Machine-learning estimates, not calculations

Task: estimate the ML-estimated r2SCAN+rVV10 result for InGaAs<sub>2</sub>(001) [zincblende (100)] covered by Cu(100) (remark: this method failed a lab check: work of separation).
Answer: work of separation 1.78 J/m²

Task: estimate the ML-estimated r2SCAN+rVV10 result for IrAs<sub>3</sub>(100) covered by NdOBr(001).
Answer: work of separation 0.29 J/m²

Q: What does ML-estimated r2SCAN+rVV10 give for I-42d CuGaS2(101) on F-43m CdS(110)?
A: The work of separation is 0.77 J/m².

Task: estimate the ML-estimated r2SCAN+rVV10 result for trigonal La<sub>2</sub>O<sub>3</sub>(01-11) covered by Cu<sub>3</sub>Au(100) (remark: this method failed a lab check: work of separation).
Answer: work of separation 1.12 J/m²

Q: What does ML-estimated r2SCAN+rVV10 give for P6/mmm CoSn(10-10) on R-3m YOF(0001) (remark: this method failed a lab check: work of separation)?
A: The work of separation is 0.49 J/m².

Task: estimate the ML-estimated r2SCAN+rVV10 result for Fm-3m LaSe(100) on P63/mmc AlTi4N3(0001).
Answer: work of separation 2.07 J/m²

Q: What does ML-estimated r2SCAN+rVV10 give for YSF(10-10) covered by ThTe(110) (remark: this method failed a lab check: work of separation)?
A: The work of separation is 1.3 J/m².

Q: What does ML-estimated r2SCAN+rVV10 give for Pm-3m YZn(100) on P63/mmc V2AlC(0001)?
A: The work of separation is 3.76 J/m².

Task: estimate the ML-estimated r2SCAN+rVV10 result for TiW(100) [bcc (100)] covered by Cu<sub>3</sub>Au(111).
Answer: work of separation 3.47 J/m²

Q: What does ML-estimated r2SCAN+rVV10 give for TiS<sub>3</sub>(10-1) covered by Ag<sub>2</sub>GeO<sub>3</sub>(001)?
A: The work of separation is 0.91 J/m².

Task: estimate the ML-estimated r2SCAN+rVV10 result for Ba<sub>2</sub>ZnN<sub>2</sub>(101) covered by CrSBr(001).
Answer: work of separation 0.38 J/m²

Task: estimate the ML-estimated r2SCAN+rVV10 result for a Pt(111) coating on MoO<sub>2</sub>(100) (tugarinovite type) (remark: this method has passed no lab check, and failed one on pairs that react).
Answer: work of separation 1.63 J/m²

Q: What does ML-estimated r2SCAN+rVV10 give for K(110) on Ta2Si(101) (CuAl2 structure) (remark: this method has passed no lab check, and failed one on pairs that react)?
A: The work of separation is 0.96 J/m².

Q: What does ML-estimated r2SCAN+rVV10 give for Nb<sub>2</sub>AlC(10-10) covered by Pd<sub>2</sub>B(010)?
A: The work of separation is 3.23 J/m².

Task: estimate the ML-estimated r2SCAN+rVV10 result for Pa-3 PdAs2(110) on Fm-3m MgO(100) (remark: this method failed a lab check: work of separation).
Answer: work of separation 0.44 J/m²

Task: estimate the ML-estimated r2SCAN+rVV10 result for Fm-3m DyH2(111) on P63mc ZnO(0001)A (remark: this method failed a lab check: work of separation).
Answer: work of separation 2.8 J/m²

Q: What does ML-estimated r2SCAN+rVV10 give for a Cu<sub>3</sub>Au(111) coating on ThO<sub>2</sub>(111) (fluorite type) (remark: this method failed a lab check: a work of adhesion's change between two substrates)?
A: The work of separation is 0.87 J/m².

Task: estimate the ML-estimated r2SCAN+rVV10 result for 4H SiC(0001)A covered by LiO(0001).
Answer: work of separation 4.61 J/m²

Task: estimate the ML-estimated r2SCAN+rVV10 result for RuP<sub>2</sub>(101) covered by ZrSi<sub>2</sub>(010) (remark: this method failed a lab check: work of separation).
Answer: work of separation 3.56 J/m²

Q: What does ML-estimated r2SCAN+rVV10 give for K(110) covered by Ru(10-10)?
A: The work of separation is 1.43 J/m².

Q: What does ML-estimated r2SCAN+rVV10 give for Ni<sub>2</sub>B(110) covered by Os(10-11)?
A: The work of separation is 5.06 J/m².

Q: What does ML-estimated r2SCAN+rVV10 give for CaPtO<sub>3</sub>(010) covered by BaSnO<sub>3</sub>(100)?
A: The work of separation is 1.59 J/m².

Q: What does ML-estimated r2SCAN+rVV10 give for CaZnF<sub>4</sub>(101) covered by MgAg(100) (remark: this method failed a lab check: work of separation)?
A: The work of separation is 1.73 J/m².

Task: estimate the ML-estimated r2SCAN+rVV10 result for CdF<sub>2</sub>(110) covered by cubic GaN(110).
Answer: work of separation 1.57 J/m²